Estimates, from a fitted model

Columns: ML-estimated formation enthalpy [eV per atom]; ML-estimated volume per atom V₀ [Å³]
Li6USb4 is -0.70 21.2
Rb3ThF7 is -3.7 19.66
americium disulfide is -1.9 20.9
plutonium(III) selenide is -1.9 25.0
UW is 0.05 19.49
Rb8Na6U3Sn2O20 is -2.4 16.52
Li2ThW3O12 is -2.6 12.39
Dy2PaCrO7 is -3.6 12.80